Estimated by a model fitted to DFT

According to ML-estimated r2SCAN+rVV10, a film of LaMg(100) on Pt2Si(112) has an ideal work of separation of 3.18 J/m^2. According to ML-estimated r2SCAN+rVV10, a film of Nb5Se4(110) on V2GaC(0001) has an ideal work of separation of 2.77 J/m^2. At the ML-estimated r2SCAN+rVV10 level, a film of Rh(110) on tetragonal PbTiO3(100) (remark: this method failed a lab check: work of separation) shows an ideal work of separation of 2.07 J/m^2. At the ML-estimated r2SCAN+rVV10 level, Nb2C(01−11) covered by Cu(001) (remark: this method has passed no lab check, and failed one on pairs that react) shows an ideal work of separation of 3.28 J/m^2. According to ML-estimated r2SCAN+rVV10, a film of rhombohedral CuAlO2(01-12) on CsCl(110) has an ideal work of separation of 0.62 J/m^2. At the ML-estimated r2SCAN+rVV10 level, a film of Pm(0001) on CuBSe2(101) (remark: this method failed a lab check: work of separation) shows an ideal work of separation of 2.24 J/m^2. According to ML-estimated r2SCAN+rVV10, a film of Ta2C(0001) on PbI2(0001) [4H polytype] (remark: this method failed a lab check: work of separation) has an ideal work of separation of 0.77 J/m^2. According to ML-estimated r2SCAN+rVV10, a film of Ag2F(10-10) on Rb2P3(001) (remark: this method failed a lab check: work of separation) has an ideal work of separation of 0.61 J/m^2. According to ML-estimated r2SCAN+rVV10, a film of ThGe(100) on BaHI(001) (remark: this method failed a lab check: work of separation) has an ideal work of separation of 0.34 J/m^2. At the ML-estimated r2SCAN+rVV10 level, a film of Nb4O5(100) on Ca3SnO(110) (remark: this method failed a lab check: work of separation) shows an ideal work of separation of 2.27 J/m^2. At the ML-estimated r2SCAN+rVV10 level, a film of Re(10-11) on W5Si3(100) shows an ideal work of separation of 3.79 J/m^2. At the ML-estimated r2SCAN+rVV10 level, P63/mmc Ta2GaC(0001) on I4/mmm ZrAl3(001) shows an ideal work of separation of 4.28 J/m^2.